* fcc Rh, isolated Cu solute atom: ML-r2SCAN solution energy relative to the elemental solute 0.3 eV
* Sr2SiSe4 (space group Pnma, #62), (210) slab, from the bulk band edges: ML-r2SCAN+rVV10 VBM depth below vacuum 5.7 eV
* amorphous SiO2/HfO2 with a mixed-oxide dipole layer (50% La, 50% Li): ML-r2SCAN (remark: a learned potential made the glass; this method failed a lab check; the HfO2 is largely crystalline) Vth change -0.79 V
* amorphous Al57Mg29Si14 oxide: ML-r2SCAN+rVV10 (remark: a learned potential made the glass) Young's modulus 128 GPa
* Sr3Ga2O6 (strontium gallium oxide) (space group I4/mmm, #139), neutral vacancy on the Sr sublattice (VSr), Sr-rich growth conditions: ML-r2SCAN defect formation enthalpy ΔHf 8.3 eV
* ZrNCl monolayer/Ag (111): ML-r2SCAN+rVV10 with HSE06 band edges (remark: this method failed a lab check) electron Schottky barrier 0.1 eV
* Au2CdSiSe2S2 (space group C2, #5): ML-G0W0 with spin-orbit coupling estimated energy band gap 2.5 eV
* Cu2MnTeO6 (space group P21/c): ML-r2SCAN+U average electron effective mass 5 m0
* intermetallic Li3Sr2CaBi3 (space group P6_3/mcm, #193): ML-HSE06 estimated energy band gap 0.9 eV
* film of I-4 InPS4 (100) on R-3m LaSb5O12 (10-14): ML-r2SCAN+rVV10 with HSE06 band edges valence band offset of the film with respect to the substrate 1.0 eV
* Ca4Nb2O9 (calcium niobium oxide) (space group P-3c1, #165), N-for-O substitution (NO): ML-HSE06 (remark: further charges may be stable) (0/-1) acceptor level above the valence band 2.1 eV
* Ba2InTaO6 (barium indium tantalum oxide) (space group P2_1/c, #14): ML-r2SCAN modulus of rigidity (G) 78 GPa
* Sm4MgTi3O12 (samarium magnesium titanium oxide) (space group P-1, #2): ML-HSE06 (remark: 4f levels left out) estimated energy band gap 1.8 eV
* ordered Mg0.2Cd0.8Se (space group I-4, #82), Cd interstitial (Cd_i): ML-HSE06 (remark: further charges may be stable) (+1/0) donor level above the valence band 1.9 eV
* glassy Ge0.47Sr0.42Al0.11O0.76N0.51: ML-r2SCAN+rVV10 (remark: a learned potential made the glass) mass density (ρ) 4.5 g/cm3
* Pm-3m YbIn(111) on Pnma BaCu2S2(001): ML-r2SCAN+rVV10 with HSE06 band edges (remark: this method failed a lab check) electron Schottky barrier 1.0 eV